These calculated values have been blurred a little, so none is exact

compound  symmetry  system  method  remark  result
β-Ga2O3  -  Li_Ga-Zn_Ga complex  approximate HSE06  -  reaction energy gain for Li_Ga(-1) + Zn_Ga(-1) → Li_Ga–Zn_Ga(-2) -0.44 eV
bixbyite Y2O3  -  nearest-neighbor pair of hafnium replacing an yttrium atom and an Al_Y substitution  approximate HSE06  -  energy gain upon Al_Y(0) + Hf_Y(+1) → Al_Y–Hf_Y(+1) 0.01 eV
zircon, ZrSiO4  -  Al at a Si site next to Y on the Zr site  approximate HSE06  -  binding energy (positive if they attract) (Al_Si(0) + Y_Zr(0) → Al_Si–Y_Zr(0)) 0.09 eV
θ-Al2O3  -  Hf_Al-V_O complex  approximate HSE06  Hf_Al–v_O(+3) has rearranged away from the named sites  reaction energy gain for Hf_Al(+1) + v_O(+2) → Hf_Al–v_O(+3) -1.36 eV
2H-WS2  P63/mmc  chlorine on the sulfur site paired with substitutional chlorine on the sulfur sublattice  approximate HSE06  Cl_S–Cl_S(+2) has its parts in two layers  binding energy of the pair in charge state +2 -0.3 eV
monoclinic ZrO2  -  complex of N at a site normally held by O and the Nb-on-Zr substitution at nearest-neighbour separation  approximate HSE06  -  pair binding energy for a Fermi level at mid-gap 0.79 eV
alpha-CaF2  -  complex of an O_F substitution and oxygen replacing a fluorine atom  approximate HSE06  the host may rearrange around O_F(+1)  complex binding energy, O_F(+1) + O_F(+1) → O_F–O_F(+2) 4.02 eV
4H-SiC  -  B on C's site next to Ge on Si's site  approximate HSE06  -  fixed-charge binding energy (q = -1) 0.3 eV
ferroelectric orthorhombic HfO2  -  C on O's site next to Si on Hf's site  approximate HSE06  -  binding energy in the neutral charge state 2.06 eV
2H-MoS2  P63/mmc  vacant molybdenum site paired with the sulfur vacancy  approximate HSE06  -  binding energy (Fermi level at the valence band's top) 2.26 eV
diamond cubic Si  Fd-3m  N atom at an interstitial site next to a N atom at an interstitial site  approximate HSE06  -  binding energy (positive if they attract) (N_i(0) + N_i(0) → N_i–N_i(0)) 3.97 eV
cubic GaAs  -  single As vacancy with the N_As substitutional defect as its nearest neighbour  approximate HSE06  N_As–v_As can rearrange into a lower defect; v_As can rearrange into a lower defect  association energy for N_As(0) + v_As(+3) → N_As–v_As(+3) 0.1 eV